Surrogate-model predictions for known or invented materials.

ML-r2SCAN+rVV10 predicts that a film of cubic YPtSb(110) on cubic ScPt(110) (remark: this method failed a lab check) has a work per unit area to separate the interface into two free surfaces of 2.3 J m⁻². ML-r2SCAN+rVV10 predicts that a film of orthorhombic NbB(001) on orthorhombic TlF(100) (remark: this method failed a lab check) has a work per unit area to separate the interface into two free surfaces of 1.0 J m⁻². ML-r2SCAN+rVV10 gives Fm-3m ThN(111) on P213 CoSi(110) (remark: this method failed a lab check) a work per unit area to separate the interface into two free surfaces of 3.6 J m⁻². ML-r2SCAN+rVV10 predicts that P4/nmm PrOI(001) on P63/mmc WSe2(0001), fit 2 (remark: this method failed a lab check) has a work per unit area to separate the interface into two free surfaces of 0.2 J m⁻². ML-r2SCAN+rVV10 predicts that a film of TaN(10-10) (P-6m2) on cubic SiGe(110) (remark: this method failed a lab check) has a work per unit area to separate the interface into two free surfaces of 1.3 J m⁻². ML-r2SCAN+rVV10 gives a film of orthorhombic ScAlN<sub>2</sub>(010) [wurtzite (10-10)] on rhombohedral Ba<sub>2</sub>NF(10-14) (remark: this method failed a lab check) a work per unit area to separate the interface into two free surfaces of 1.4 J m⁻². ML-r2SCAN+rVV10 gives a film of rhombohedral ZnGeO<sub>3</sub>(0001) on trigonal CaMg<sub>2</sub>Bi<sub>2</sub>(0001) (remark: this method failed a lab check) a work per unit area to separate the interface into two free surfaces of 1.5 J m⁻². ML-r2SCAN+rVV10 predicts that a film of monoclinic Ta<sub>6</sub>S(10-1) on cubic Cs(110) (remark: this method failed a lab check) has a work per unit area to separate the interface into two free surfaces of 0.9 J m⁻². ML-r2SCAN+rVV10 gives a film of cubic ScSe(100) on tetragonal Ba<sub>3</sub>TiS<sub>5</sub>(001) (remark: this method failed a lab check) a work per unit area to separate the interface into two free surfaces of 0.7 J m⁻². ML-r2SCAN+rVV10 gives a film of orthorhombic Cu<sub>2</sub>SnTe<sub>3</sub>(010) on monoclinic CuNbO<sub>3</sub>(110) (remark: this method failed a lab check) a work per unit area to separate the interface into two free surfaces of 0.5 J m⁻². ML-r2SCAN+rVV10 predicts that a film of tetragonal La<sub>2</sub>BiO<sub>2</sub>(101) on cubic AlSb(110) (remark: this method failed a lab check) has a work per unit area to separate the interface into two free surfaces of 0.9 J m⁻². ML-r2SCAN+rVV10 predicts that Cmcm SrSn(010) on Cmc21 Ca3Ti2O7(100), fit 2 (remark: this method failed a lab check) has a work per unit area to separate the interface into two free surfaces of 0.8 J m⁻².